Estimates, from a fitted model

For each compound: ML-estimated fundamental gap [eV]; ML-estimated thermal conductivity [W/(m K)]
dysprosium silver selenide DyAgSe2 = 1.8 0.87
Lu0.2Pr0.8MnTeO6 (C2/c, #15) = 1.9 2.73
beryllium antimonide BeSb = 0.67 14.8
Sr2ZnO2Ag2S2 = 2.3 1.49
V3GaH2O10 = 2.8 2.07
AlS = 2.6 11.6
KIn0.96B0.04Te2O6 = 4.0 1.36
La2Fe0.96Ga0.04BiO6 = 2.1 2.05
scandium molybdenum nitride ScMoN3 = 1.5 9.9
Pr5.8Gd0.2O13 = 3.1 4.10
Cu3.2Ni0.8TiSe4 = 1.0 1.48
potassium manganese hydride K2MnH9 = 3.5 2.27
lutetium praseodymium iron oxide Lu0.9985Pr0.0015FeO3 = 2.0 5.2
Ba1.3Sr0.7Cu2ZrSe5 = 1.3 0.67
potassium europium tantalum oxide KEuTaO4 = 2.5 2.65
HfNa2TeS6 (Pnn2, #34) = 2.1 1.06